Estimates for ideal, clean interfaces

We ran ML-estimated r²SCAN+rVV10 on Pm-3m Ba3SnO(111) on Fd-3m LiGa(111) and found that its work of separation is 1.11 J m-2.

When a BaSrTi2O6 (110) [I4mm] [perovskite (100)]/NaLuS2 (10-14) [R-3m] junction is calculated with ML-estimated r²SCAN+rVV10, the work of separation is 1.69 J m-2.

We ran ML-estimated r²SCAN+rVV10 on R-3m Bi(01-12) on Pnma Ni2Si(001) and found that its work of separation is 1.82 J m-2.

When a Pt2Ge3 (100) [Pnma]/NiS (11-20) [R3m] junction is calculated with ML-estimated r²SCAN+rVV10, the work of separation is 1.69 J m-2.

When a HfB12 (110) [Fm-3m]/Au (111) [Fm-3m] junction is calculated with ML-estimated r²SCAN+rVV10, the work of separation is 2.73 J m-2.

We ran ML-estimated r²SCAN+rVV10 on a TiAl (001) [P4/mmm]/ZnS (111)B [F-43m] junction (remark: this method failed a lab check: work of separation) and found that its work of separation is 3.23 J m-2.

We ran ML-estimated r²SCAN+rVV10 on a Ni3Sn4 (20-1) [C2/m]/Ge (110) [Fd-3m] junction (remark: this method failed a lab check: work of separation) and found that its work of separation is 1.93 J m-2.

We ran ML-estimated r²SCAN+rVV10 on a PtSn (10-11) [P63/mmc]/MoB (001) [I41/amd] junction and found that its work of separation is 2.73 J m-2.

When an AgBr (100) [Fm-3m]/Sr2NBr (0001) [R-3m] junction is calculated with ML-estimated r²SCAN+rVV10, the work of separation is 0.58 J m-2.

We ran ML-estimated r²SCAN+rVV10 on Sn-terminated CaSnO3 (010) with a CoAl (110) overlayer (remark: this method failed a lab check: a work of adhesion's change between two substrates) and found that its work of separation is 2.14 J m-2.

When Mo2N (001) with a Ga (010) overlayer is calculated with ML-estimated r²SCAN+rVV10 (remark: this method has passed no lab check, and failed one on pairs that react), the work of separation is 2.48 J m-2.

We ran ML-estimated r²SCAN+rVV10 on an YPd3 (100) [Pm-3m]/AlInAs2 (001) [P-4m2] [zincblende (100)] junction (remark: this method failed a lab check: work of separation) and found that its work of separation is 2.04 J m-2.

We ran ML-estimated r²SCAN+rVV10 on α-cristobalite-structured SiO2 (111) with a Pt (111) overlayer (remark: this method failed a lab check: a work of adhesion's change between two substrates) and found that its work of separation is 0.67 J m-2.

We ran ML-estimated r²SCAN+rVV10 on MgSiN2 (100) with a Rh (111) overlayer (remark: this method failed its lab check) and found that its work of separation is 2.61 J m-2.

When a TbTe (100) [Fm-3m]/InGaAs2 (100) [P-4m2] [zincblende (110)] junction is calculated with ML-estimated r²SCAN+rVV10 (remark: this method failed a lab check: work of separation), the work of separation is 0.92 J m-2.

We ran ML-estimated r²SCAN+rVV10 on a Ru4Si3 (001) [Pnma]/TiSi (210) [Pnma] junction and found that its work of separation is 3.16 J m-2.

When a C (111) [Fd-3m]/BiF3 (010) [Pnma] junction is calculated with ML-estimated r²SCAN+rVV10, the work of separation is 0.91 J m-2.

When a WC (10-11) [P-6m2]/ZnO (10-10) [P63mc] junction is calculated with ML-estimated r²SCAN+rVV10 (remark: this method failed a lab check: work of separation), the work of separation is 2.47 J m-2.

When a Ti3AlN (100) [Pm-3m]/Mo2N (100) [I41/amd] junction is calculated with ML-estimated r²SCAN+rVV10, the work of separation is 4.78 J m-2.

When a Ni (110) [Fm-3m]/Pt (111) [Fm-3m] junction is calculated with ML-estimated r²SCAN+rVV10, the work of separation is 4.54 J m-2.

We ran ML-estimated r²SCAN+rVV10 on a Sc5Si3 (10-10) [P63/mcm]/Mg2GeO4 (110) [Fd-3m] junction (remark: this method failed a lab check: work of separation) and found that its work of separation is 3.31 J m-2.

When Fm-3m Rh2P(111) on Fm-3m KBr(110) is calculated with ML-estimated r²SCAN+rVV10 (remark: this method failed a lab check: work of separation), the work of separation is 0.54 J m-2.

When a LuIr2 (100) [Fd-3m]/AgCl (110) [Fm-3m] junction is calculated with ML-estimated r²SCAN+rVV10 (remark: this method failed a lab check: work of separation), the work of separation is 2.25 J m-2.

We ran ML-estimated r²SCAN+rVV10 on Pnma Ni2Ge(001) on P63/mmc Ti3Al(0001) and found that its work of separation is 4.58 J m-2.

We ran ML-estimated r²SCAN+rVV10 on a Co (110) [Fm-3m]/TiGe2 (010) [Fddd] junction and found that its work of separation is 3.57 J m-2.

We ran ML-estimated r²SCAN+rVV10 on a NiS (10-11) [R3m]/Nb5Si3 (101) [I4/mcm] junction and found that its work of separation is 3.19 J m-2.

When a Gd3BiO3 (100) [C2/m]/Ge (110) [Fd-3m] junction is calculated with ML-estimated r²SCAN+rVV10, the work of separation is 1.34 J m-2.

When a K3AuO (100) [Pm-3m]/Cr2O3 (01-12) [R-3c] junction is calculated with ML-estimated r²SCAN+rVV10, the work of separation is 0.82 J m-2.

When a Ti3AlC2 (0001) [P63/mmc]/K (100) [Im-3m] junction is calculated with ML-estimated r²SCAN+rVV10, the work of separation is 0.88 J m-2.

We ran ML-estimated r²SCAN+rVV10 on a Cr (100) [Im-3m]/NbIr3 (100) [Pm-3m] junction and found that its work of separation is 5.12 J m-2.

We ran ML-estimated r²SCAN+rVV10 on a Ba2Nb5O9 (001) [P4/mmm]/YSi2 (10-11) [P6/mmm] junction and found that its work of separation is 0.93 J m-2.

We ran ML-estimated r²SCAN+rVV10 on Pnnm CrB4(101) on I4/mmm BaO2(001) (remark: this method failed a lab check: work of separation) and found that its work of separation is 3.9 J m-2.